{"formula": "lutetium aluminum oxide LuAlO3", "sg": "Pnma", "xc": "ML-DFT-r2SCAN", "mean linear thermal expansion at 300 K [ppm/K]": 7}
{"formula": "wurtz-kesterite Ag2CdSnS4", "case": "indium dopant on a cadmium site, in the growth environment that most promotes this defect", "xc": "ML-r2SCAN+rVV10 with HSE06 band edges", "remark": "further charges may be stable", "formation energy with Fermi level in mid gap [eV]": 0.1}
{"formula": "Ta0.7Si0.3Se2.35 on GaN", "xc": "ML-r2SCAN with hybrid band edges", "remark": "a learned potential made the glass; this method failed a lab check", "electron barrier [eV]": 1.0}
{"formula": "sodium barium aluminum sulfide NaBaAlS3", "sg": "C2/m", "xc": "ML-G0W0 with spin-orbit coupling", "predicted band gap [eV]": 4.6}
{"formula": "zirconium indium arsenide Zr2In2As", "sg": "R-3m", "xc": "ML-r2SCAN, quasi-harmonic to first order", "mean linear thermal expansion at 300 K by r2SCAN [10⁻⁶/K]": 11}
{"formula": "lithium aluminum fluoride LiAlF4", "sg": "C2/c", "xc": "ML-DFT-r2SCAN", "bulk modulus [GPa]": 69}
{"formula": "Ba5Bi3Te4Se4", "sg": "Pba2", "xc": "ML-DFT-r2SCAN", "shear modulus [GPa]": 17}
{"formula": "Ba3AlO4F", "sg": "I4/mcm", "xc": "ML-DFT-HSE06", "electronic permittivity": 3.3}
{"formula": "KW3Te3", "sg": "R-3", "xc": "ML-DFT-r2SCAN", "phonon-limited resistivity at 300 K [μΩ cm]": 198}
{"formula": "ordered In1.5Ga1.5Co", "sg": "Cmcm", "xc": "ML-DFT-r2SCAN", "bulk modulus [GPa]": 85}
{"formula": "intermetallic ZrV3", "sg": "R-3m", "case": "(10-14)-oriented surface", "xc": "ML-DFT-r2SCAN", "surface energy [J/m2]": 2.1}
{"formula": "interface of InxGa1−xSb (x = 0.3125) with InxAl1−xAs (x = 0.25) (substrate: GaSb(001))", "xc": "ML-HSE06+SOC", "remark": "this method failed a lab check", "hole barrier from the first layer into the second [eV]": 0.9}
{"formula": "Rb2SiS3", "sg": "I4_1/acd", "xc": "ML-r2SCAN+rVV10", "hole mass [m_e]": 4}
{"formula": "intermetallic Ti2NbCd", "sg": "P4/mmm", "case": "(001)-oriented surface", "xc": "ML-DFT-r2SCAN", "work function [eV]": 3.8}
{"formula": "GaN(10-10)/TiNiGa interface", "xc": "ML-r2SCAN with HSE06 band edges", "remark": "this method failed a lab check", "electron barrier [eV]": 0.8}
{"formula": "Bi8Sc7SbO24", "sg": "P-1", "case": "(201) surface", "xc": "ML-DFT-r2SCAN", "ionization energy [eV]": 5.0}
{"formula": "a-Ge13Sb20Se67 (at.%)", "xc": "ML-r2SCAN with HSE06's shift", "remark": "a learned potential made the glass; this method failed a lab check", "predicted Tauc gap [eV]": 1.6}
{"formula": "LaBeFe3O7", "sg": "Pc", "xc": "ML-DFT-r2SCAN", "shear modulus [GPa]": 56}
{"formula": "PtTe2 monolayer contacted by graphite", "xc": "ML-r2SCAN+rVV10 with HSE06 band edges", "remark": "this method failed a lab check", "electron barrier [eV]": 0.6}
{"formula": "ordered ZnSe0.25S0.75", "sg": "R3m", "case": "lithium dopant on a zinc site", "xc": "ML-DFT-HSE06", "remark": "further charges may be stable", "transition level above valence band (0/-1) [eV]": 0.1}
{"formula": "calcium iron iridium oxide Ca2Fe2IrO9", "sg": "P-1", "xc": "ML-r2SCAN+U", "predicted band gap [eV]": 0.2}
{"formula": "ordered ScS0.75Se0.25", "sg": "Cmmm", "xc": "ML-DFT-r2SCAN", "energy of formation [eV/atom]": -2.0}
{"formula": "indium bromide InBr", "sg": "I4/mmm", "case": "(211)-oriented surface", "xc": "ML-DFT-r2SCAN", "ionization energy [eV]": 5.1}
{"formula": "a-(Al2O3)0.44(Ta2O5)0.284(SiO2)0.276", "xc": "ML-DFT-r2SCAN", "remark": "a learned potential made the glass", "formation energy [eV/atom]": -3.0}
{"formula": "crystalline Nb3ZrN4/ZrO2 interface, with 7 interfacial O atoms per nm²", "xc": "ML-DFT-r2SCAN", "remark": "a learned potential made the glass; this method failed a lab check", "effective work function [eV]": 4.7}
{"formula": "interface of InxGa1−xSb (x = 0.3125) with InxAl1−xSb (x = 0.375) (substrate: GaSb(110))", "xc": "ML-HSE06+SOC", "remark": "this method failed a lab check", "electron barrier from the first layer into the second [eV]": 0.4}
{"formula": "indium manganese sulfide In2Mn25S51", "sg": "P3", "xc": "ML-HSE06+D3", "energy of formation [eV/atom]": -0.7}
{"formula": "ordered In0.5Sc0.5N", "sg": "Pmc2_1", "case": "magnesium dopant on an indium site", "xc": "ML-r2SCAN with HSE06 band edges", "remark": "further charges may be stable", "transition level above valence band (0/-1) [eV]": 0.3}
{"formula": "nickel tin bismuth nitride Ni7Sn22BiN28", "sg": "Cmmm", "xc": "ML-r2SCAN+rVV10", "plasma frequency [eV]": 2.2}
{"formula": "ZnCN2", "sg": "I-42d", "xc": "ML-DFT-HSE06", "energy of formation [eV/atom]": -0.1}
{"formula": "Mg2PuN3", "sg": "Pnma", "case": "neutral N vacancy, N-rich", "xc": "ML-DFT-r2SCAN", "defect formation energy [eV]": 1.7}
{"formula": "amorphous S61Sc39 oxynitride with 18% N", "xc": "ML-DFT-r2SCAN", "remark": "a learned potential made the glass", "predicted gap with tail states [eV]": 3.1}